## CuCrZrSe4 (space group P4_122, no. 91)
ML-HSE results
estimated band gap with spin-orbit coupling: 0.68 eV

## Ga5Co5Sb4As2Pd7 (space group Pm, no. 6)
ML-r²SCAN results
estimated band gap with spin-orbit coupling: 0.00 eV

## Sr2Pd4Ge5 (space group Fmmm, no. 69)
ML-r²SCAN results
estimated band gap with spin-orbit coupling: 0.00 eV

## C10H10N2O3 (space group P-1, no. 2)
ML-HSE results
estimated band gap with spin-orbit coupling: 3.25 eV

## PaI5 (space group C2/c, no. 15)
ML-HSE results
estimated band gap with spin-orbit coupling: 1.95 eV

## ordered Mg0.2Zn0.4Cd0.4Se (space group I-4m2, no. 119)
ML-HSE results
estimated band gap with spin-orbit coupling: 2.01 eV

## Ca33Mn4PbO38 (space group R3, no. 146)
ML-r2SCAN+U results
estimated band gap with spin-orbit coupling: 2.66 eV

## Sc2W2O9 (space group Pbcn)
ML-HSE results
estimated band gap with spin-orbit coupling: 4.31 eV

## Ca8Bi2Sb3S (space group Cmc21)
ML-r2SCAN+rVV10 results
estimated band gap with spin-orbit coupling: 0.00 eV

## Ba7Ca16GeBr48 (space group P31m, no. 157)
ML-HSE results
estimated band gap with spin-orbit coupling: 4.60 eV

## PdAgAu6 (space group P4/mmm, no. 123)
ML-r²SCAN results
estimated band gap with spin-orbit coupling: 0.00 eV

## Na8As2Po (space group Immm, no. 71)
ML-HSE results
estimated band gap with spin-orbit coupling: 0.60 eV

## GeO(SO4) (space group P3_112, no. 151)
ML-HSE results
estimated band gap with spin-orbit coupling: 5.66 eV

## Ca2Al3PtIn4 (space group P-4m2)
ML-r²SCAN results
estimated band gap with spin-orbit coupling: 0.00 eV

## Ta6Mn12PtW5 (space group P4/mmm, no. 123)
ML-r²SCAN results
estimated band gap with spin-orbit coupling: 0.00 eV

## MgAu2Cl8 (space group P-42m, no. 111)
ML-r2SCAN+rVV10 results
estimated band gap with spin-orbit coupling: 1.59 eV

## Fr9Cs6V5F40 (space group P6_3mc, no. 186)
ML-r2SCANh results
estimated band gap with spin-orbit coupling: 2.59 eV

## HfCoLi2 (space group P4/nmm, no. 129)
ML-r²SCAN results
estimated band gap with spin-orbit coupling: 0.00 eV

## NaLaSi3O8 (space group C2/m, no. 12)
ML-HSE results
estimated band gap with spin-orbit coupling: 6.73 eV

## KPuSnS3 (space group P2_1/m, no. 11)
ML-r2SCAN+rVV10 results
estimated band gap with spin-orbit coupling: 0.41 eV

## NbCo3Sn2C2 (space group P3m1, no. 156)
ML-r²SCAN results
estimated band gap with spin-orbit coupling: 0.00 eV

## CoCrSbO6 (space group P4_2nm, no. 102)
ML-r2SCAN+U results
estimated band gap with spin-orbit coupling: 0.54 eV

## Zn12H10ClN3O4 (space group P-1)
ML-HSE results
estimated band gap with spin-orbit coupling: 2.78 eV

## Cu2AuSrSe4 (space group I-42m)
ML-r²SCAN results
estimated band gap with spin-orbit coupling: 0.00 eV